Surrogate-model predictions

hexagonal Ti₃AlC₂ (0001)/cubic Nb (110) interface by ML-predicted r²SCAN+rVV10 -> work of interfacial separation 4.28 J/m²
Cmcm Pd3S(111) on F-43m GaN(110) by ML-predicted r²SCAN+rVV10 (remark: this method failed a lab check: work of separation) -> work of interfacial separation 2.03 J/m²
Cmcm ScGe2(021) on Fm-3m Al(110) by ML-predicted r²SCAN+rVV10 -> work of interfacial separation 1.84 J/m²
cubic YbHg (110)/rhombohedral Ge₄As₂Te₇ (0001) interface by ML-predicted r²SCAN+rVV10 (remark: this method failed a lab check: work of separation) -> work of interfacial separation 1.32 J/m²
I41/amd YSi2(101) on P63/mcm Ti5Si3(10-10) by ML-predicted r²SCAN+rVV10 -> work of interfacial separation 3.5 J/m²
cubic CoSi₂ (110)/cubic BaF₂ (110) interface by ML-predicted r²SCAN+rVV10 (remark: this method failed a lab check: work of separation) -> work of interfacial separation 0.52 J/m²
cubic YbHg (100)/rhombohedral Ga₂O₃ (011̄2) interface by ML-predicted r²SCAN+rVV10 (remark: this method failed a lab check: work of separation) -> work of interfacial separation 2.65 J/m²
Pnma PdSi(111) on P42/mnm RuO2(110) by ML-predicted r²SCAN+rVV10 -> work of interfacial separation 2.66 J/m²
hexagonal Ti (0001)/cubic LaSn₃ (100) interface by ML-predicted r²SCAN+rVV10 -> work of interfacial separation 3.01 J/m²
tetragonal MoO₂ (101)/cubic FeNi₃ (110) interface by ML-predicted r²SCAN+rVV10 -> work of interfacial separation 2.58 J/m²
cubic KNiF₃ (100)/tetragonal LiOH (001) interface by ML-predicted r²SCAN+rVV10 -> work of interfacial separation 0.56 J/m²
tetragonal YPO₄ (100)/orthorhombic SrY₂O₄ (100) interface by ML-predicted r²SCAN+rVV10 -> work of interfacial separation 1.02 J/m²